Output of a DFT surrogate for known or invented materials.

Task: estimate the ML-r2SCAN+rVV10 with HSE06 band edges result for the CuAu (101)/barium tungstate (001) interface.
Answer: n-SBH 2.45 eV

Q: What does ML-r2SCAN+rVV10 give for amorphous Ge11Te84As5 (remark: a learned potential made the glass)?
A: The E is 19.1 GPa.

Task: estimate the ML-r²SCAN result for the (22-1) surface of Pd3Cu2Zn4 in C2/m.
Answer: surface energy per unit area 1.33 J m-2

Q: What does ML-r2SCAN+rVV10 give for P63/mmc Zr2N2S(0001) on P63/mmc Na3P(0001), fit 2 (remark: this method failed a lab check)?
A: The interfacial work of separation is 0.59 J m-2.

Q: What does ML-r²SCAN give for Al3 Cu1 P2 Te2 in #115 (temperature: 300)?
A: The lattice contribution to the thermal conductivity at 300 K (directional average, single isotope per element, r2SCAN + BTE) is 12.4 W/(m·K).

Q: What does ML-r2SCAN+rVV10 with HSE06 band edges give for monolayer PtSe2 on CoSi2(111) (remark: this method failed a lab check)?
A: The n-SBH is 0.89 eV.

Q: What does an ML model of a dielectric-dependent hybrid with spin–orbit coupling give for the interface of Sr0.5Pb0.5SnO3 with PbSn0.5Ti0.5O3 on PrScO3(001) (remark: this method failed a lab check)?
A: The hole barrier from Sr0.5Pb0.5SnO3 into PbSn0.5Ti0.5O3 is -0.31 eV.

Task: estimate the ML-r²SCAN result for a (1 1 0)-oriented surface of Cr1 Ta4 W3 in #47.
Answer: surface energy per unit area 3.08 J m-2

Q: What does ML-r²SCAN give for a (0 0 1)-oriented surface of Pb4 Pd3 in #12?
A: The vacuum work function is 4.06 eV.

Q: What does ML-r2SCAN+rVV10 give for the zirconium silicon telluride/1L-SnS2 contact?
A: The unrelaxed work of separation W_sep is 0.23 J m-2.

Task: estimate the ML-r2SCAN+rVV10 result for a dilute Pt dopant in Bi in #166.
Answer: solution energy referenced to the solute's elemental chemical potential 0.73 eV

Task: estimate the ML-r2SCAN+rVV10 result for Li2 Sb1 Se3 in #2.
Answer: lattice contribution to the thermal conductivity at 300 K (directional average, single isotope per element, r2SCAN + BTE) 0.93 W/(m·K)